Task: estimate the ML-r2SCAN+rVV10 shifted to the HSE06 gap result for Cs₂ThMoS₇ (No. 12).
Answer: direct absorption coefficient at 589 nm 2.3 per μm

Q: What does ML-r2SCAN shifted to the HSE06 gap give for Sr₃LaTa₃O₁₂ (No. 160)?
A: The direct absorption coefficient at 589 nm is 0.0 per μm.

Q: What does ML-r2SCAN+rVV10 shifted to the HSE06 gap give for C₁₃H₁₁N₇O₃ (No. 13)?
A: The direct absorption coefficient at 589 nm is 0.0 per μm.

Task: estimate the ML-r2SCAN+U shifted to the HSE06 gap result for MnMoTiO₆ (No. 102).
Answer: direct absorption coefficient at 589 nm 14.5 per μm

Task: estimate the ML-r2SCAN shifted to the HSE06 gap result for Na3AcU2N6 (C2/m).
Answer: direct absorption coefficient at 589 nm 0.0 per μm

Q: What does ML-r2SCAN shifted to the HSE06 gap with spin–orbit coupling give for Sr5S4Se (I4/mmm)?
A: The direct absorption coefficient at 589 nm is 0.0 per μm.

Q: What does ML-r2SCAN+rVV10 shifted to the HSE06 gap give for RbLuTe₂ (No. 194)?
A: The direct absorption coefficient at 589 nm is 0.0 per μm.

Task: estimate the ML-r2SCAN+rVV10 shifted to the HSE06 gap result for Cs₃BiSbBr₆Cl₃ (No. 1).
Answer: direct absorption coefficient at 589 nm 0.0 per μm

Q: What does ML-r2SCAN+U shifted to the HSE06 gap give for CrNb₂O₅N (No. 31)?
A: The direct absorption coefficient at 589 nm is 0.0 per μm.

Task: estimate the ML-r2SCAN shifted to the HSE06 gap result for CaSeH₂Cl₂ (No. 99).
Answer: direct absorption coefficient at 589 nm 0.0 per μm

Task: estimate the ML-r2SCAN+rVV10 shifted to the HSE06 gap result for C8H14N2O9Sr (C2/c).
Answer: direct absorption coefficient at 589 nm 0.0 per μm

Q: What does ML-r2SCAN shifted to the HSE06 gap give for MgBeH4 (Pnma)?
A: The direct absorption coefficient at 589 nm is 0.0 per μm.

Q: What does ML-r2SCAN+rVV10 shifted to the HSE06 gap give for BaCaS₂ (No. 129)?
A: The direct absorption coefficient at 589 nm is 0.0 per μm.

Task: estimate the ML-r2SCAN+rVV10 shifted to the HSE06 gap result for K₄Ag₂Pb₃F₁₈ (No. 9).
Answer: direct absorption coefficient at 589 nm 0.4 per μm

Q: What does ML-r2SCAN+rVV10 shifted to the HSE06 gap give for Sr₃Y₇ZnInTe₁₅ (No. 11)?
A: The direct absorption coefficient at 589 nm is 3.7 per μm.

Task: estimate the ML-r2SCAN+rVV10 shifted to the HSE06 gap result for LaGdH2I3Br (P1).
Answer: direct absorption coefficient at 589 nm 0.0 per μm

Q: What does ML-r2SCAN shifted to the HSE06 gap give for cobalt antimony sulfide (CoSbS) (No. 198)?
A: The direct absorption coefficient at 589 nm is 28.3 per μm.

Q: What does ML-r2SCAN shifted to the HSE06 gap with spin–orbit coupling give for AuAlTe₂ (No. 2)?
A: The direct absorption coefficient at 589 nm is 6.5 per μm.

Task: estimate the ML-r2SCAN shifted to the HSE06 gap with spin–orbit coupling result for CaSn₂HgF₈ (No. 9).
Answer: direct absorption coefficient at 589 nm 0.0 per μm

Task: estimate the ML-r2SCAN shifted to the HSE06 gap result for Y2Sc4Si6O21 (C2).
Answer: direct absorption coefficient at 589 nm 0.0 per μm

Q: What does ML-r2SCAN+rVV10 shifted to the HSE06 gap give for C₂₂H₁₂F₈N₆TcO₂ (No. 2)?
A: The direct absorption coefficient at 589 nm is 0.0 per μm.

Q: What does ML-r2SCAN+U shifted to the HSE06 gap give for Bi₆Rh₃AuF₁₄ (No. 8)?
A: The direct absorption coefficient at 589 nm is 0.6 per μm.

Q: What does ML-r2SCAN+rVV10 shifted to the HSE06 gap give for Rb₂BeSiS₄ (No. 70)?
A: The direct absorption coefficient at 589 nm is 0.0 per μm.

Q: What does ML-r2SCAN+U+rVV10 shifted to the HSE06 gap give for TlAl₂Cl₆ (No. 5)?
A: The direct absorption coefficient at 589 nm is 0.0 per μm.